Rough figures, taken from calculations and perturbed at random

approximate HSE06 run on wurtzite AlN, first-neighbour pair formed by the H_i defect and interstitial N (remark: H_i–N_i(-4) may not be converged) finished: binding energy (positive if they attract) (H_i(-1) + N_i(-3) → H_i–N_i(-4)) = -0.83 eV
approximate HSE06 run on β-Si3N4, single Mg atom replacing Si as a nearest neighbour of one Si atom in place of a host N atom finished: energy of the -1/-2 transition above the valence band top = 3.8 eV
approximate HSE06 run on wurtzite ZnO in P63mc, Ag on Zn's site next to N on O's site finished: binding energy for Ag_Zn(-1) + N_O(0) → Ag_Zn–N_O(-1) = 0.62 eV
approximate HSE06 run on rutile GeO2 in P42/mnm, complex of arsenic at a germanium site and nitrogen in place of one oxygen atom (remark: As_Ge–N_O(+6) may not be converged; the host may rearrange around As_Ge–N_O(+6); N_O(+5) can rearrange into a lower defect; N_O(+5) may not be converged; the host may rearrange around N_O(+5)) finished: pair binding energy (As_Ge(+1) + N_O(+5) → As_Ge–N_O(+6)) = -0.75 eV
approximate HSE06 run on beta-Ga2O3 in C2/m, Mg on the Ga sublattice with substitutional Al on the Ga site as its nearest neighbour finished: neutral complex dissociation energy = -0.03 eV
approximate HSE06 run on 4H-SiC, Mg_Si-Si_C complex finished: transition level above valence band (0/-1) = 1.13 eV
approximate HSE06 run on MoS2 in P63/mmc, H interstitial with charge -1, bulk 2H finished: long-range migration barrier (within the (0 0 1) plane) = 0.36 eV
approximate HSE06 run on monoclinic HfO2 in P21/c, Y on Hf's site next to interstitial Cu finished: binding energy (positive if they attract) (Y_Hf(-1) + Cu_i(+3) → Y_Hf–Cu_i(+2)) = 1.45 eV
approximate HSE06 run on cubic BN, Be_B-C_B pair finished: binding energy (positive if they attract) (Fermi level at the valence band's top) = 0.56 eV
approximate r2SCAN run on bcc W, vacancy-assisted Pd on W sites (with V_W) finished: energy barrier for diffusion (excluding formation) (in all three dimensions) = 1.91 eV
approximate r2SCAN run on C in Fd-3m, diffusing Pt interstitials in the 0 charge state, diamond-cubic finished: diffusion barrier (in all three dimensions) = 4.69 eV
approximate HSE06 run on germanium, N on the Ge site beside Al substituting for Ge finished: equilibrium binding energy at the valence band's top = 1.54 eV
approximate HSE06 run on silicon, 1NN complex of interstitial Li with an interstitial O atom finished: equilibrium binding energy at mid-gap = 0.81 eV
approximate HSE06 run on Hf0.5Zr0.5O2 in hafnia's polar orthorhombic form, with Hf and Zr in alternate (001) planes, C_O-La_Zr complex (remark: the host may rearrange around C_O–La_Zr(+3)) finished: transition level above valence band (+3/+1) = 2.51 eV
approximate HSE06 run on InGaZnO4 in P2/m, complex of aluminum substituting for zinc and a V_In vacancy, an ordered alloy (remark: Al_Zn–v_In(0) can rearrange into a lower defect; Al_Zn–v_In can rearrange into a lower defect; the host may rearrange around v_In(0)) finished: binding energy (positive if they attract) (between neutral defects) = 1.64 eV
approximate HSE06 run on zinc-blende GaAs in F-43m, nearest-neighbor pair of tin substituting for gallium and a Cu_Ga substitution (remark: at or just beyond a band edge in HSE06) finished: transition level for +1/0 relative to the VBM = 0.26 eV
approximate HSE06 run on alpha-quartz SiO2 in P3221, Sn at a Si site paired with an O_i interstitial finished: charge-conserving binding energy for Sn_Si(0) + O_i(+1) + h⁺ → Sn_Si–O_i(+2) = 1.27 eV
approximate HSE06 run on α-Al2O3, Y-on-Al substitution paired with C on the O sublattice at nearest-neighbour distance (remark: the host may rearrange around C_O–Y_Al(+2)) finished: (+3/+2) level measured from the valence band maximum = 2.6 eV
approximate HSE06 run on WSe2 in P63/mmc, Li atom at an interstitial site with charge +1, bulk 2H finished: activation energy for migration (within the (0 0 1) plane) = 0.61 eV
approximate HSE06 run on GaP, -2 state of Sn on Ga moving with a neighbouring V_Ga, zinc-blende finished: migration barrier (in all three dimensions) = 2.07 eV
approximate HSE06 run on anatase TiO2, substitutional aluminum on the titanium sublattice paired with substitutional nitrogen on the oxygen sublattice finished: (+4/+1) level measured from the valence band maximum = 2.2 eV
approximate HSE06 run on hexagonal La2O3, F_O substitutional defect directly beside the N-on-O substitution finished: binding energy of the 0 complex = 0.26 eV